{"compound": "SnBi2S4 in bilayer form", "method": "ML-r2SCAN+rVV10", "remark": "this method failed a lab check", "work of separation [J/m²]": 0.280}
{"compound": "CdBr2O6 in bilayer form", "method": "ML-r2SCAN+rVV10", "remark": "this method failed a lab check", "work of separation [J/m²]": 0.557}